These calculated values have been blurred a little, so none is exact

HfO2 in Pca21, H interstitial in the first coordination shell of Sr on the Hf sublattice by approximate HSE06 => binding energy (positive if they attract) (Sr_Hf(-2) + H_i(-1) → Sr_Hf–H_i(-3)) 0.74 eV
wurtzite AlN in P63mc, substitutional B on the Al site adjacent to the Mg_Al substitutional defect by approximate HSE06 => binding energy for B_Al(0) + Mg_Al(-1) → B_Al–Mg_Al(-1) 0.16 eV
wurtzite GaN in P63mc, N_i interstitial beside a Sn atom occupying a Ga site by approximate HSE06 => thermodynamic charge transition level (+2/+1) from the valence band 1.59 eV
BN in F-43m, Sb interstitial in the -1 charge state, zinc-blende by approximate r2SCAN => migration barrier (in all three dimensions) 5.66 eV